Ba0.5Sr0.5Zr0.25Ti0.75O3–PbTiO3 heterointerface grown on SrZr0.5Hf0.5O3(001); an ML model of a dielectric-dependent hybrid + SOC (remark: this method failed a lab check); electron barrier from the first layer into the second -0.17 eV
a-La0.8Nb0.2O1.7/GaN insulator-semiconductor interface; ML-r2SCAN with hybrid band edges (remark: a learned potential made the glass; this method failed a lab check); electron barrier 1.68 eV
amorphous Sc44Si40Mg16 oxide; ML-HSE06 (remark: a learned potential made the glass); estimated gap with tail states 5.48 eV
Ti2Co2Pt2ZnGe (space group P-4m2); ML-r²SCAN; bulk modulus 190 GPa
PbLa5Te4 (space group P6_3/mcm, No. 193); ML-r²SCAN; bulk modulus 56 GPa
Ba2CdSe3 (space group Pnma, No. 62), barium-on-selenium antisite; ML-r2SCAN with HSE06 band edges (remark: further charges may be stable); transition level above valence band (0/-1) 2.31 eV
Y4Si2CSe (space group Pbcn, No. 60); ML-r²SCAN; plasma frequency 1.97 eV
V4Mg (space group C2/m, No. 12), (111) face; ML-r²SCAN; work function 3.73 eV
amorphous La38Hf32Ba30 oxide; ML-r2SCAN with HSE06's shift (remark: a learned potential made the glass; this method failed a lab check); estimated Tauc gap 5.05 eV
CoNi2O3 (space group P1), neutral O vacancy, O-rich; ML-r2SCAN+D4; formation energy 4.03 eV
Ag2S2O5 (space group Cm, No. 8), temperature: 300; ML-r2SCAN+rVV10; mean lattice thermal conductivity with one isotope of each element at 300 K by the Boltzmann equation in r2SCAN 0.71 W/(m K)
Ag2Mo2O7 (space group P-1), S on O's site; ML-HSE06 (remark: further charges may be stable); transition level above valence band (+1/0) 0.68 eV
β-Ga2O3–β-Al1.5Ga0.5O3 heterointerface grown on β-Al0.75Ga1.25O3(−201); an ML model of a dielectric-dependent hybrid + SOC (remark: this method failed a lab check); electron barrier from the first layer into the second 1.26 eV
Ba in Au at 750 K; ML-r²SCAN; free energy of segregation to grain boundaries -1.60 eV
Al4GeAs2Se (space group I-4, No. 82); ML-r²SCAN; bulk modulus 69 GPa
MgZnSi2O6 (space group I4_1/amd, No. 141); ML-HSE06; estimated band gap 5.74 eV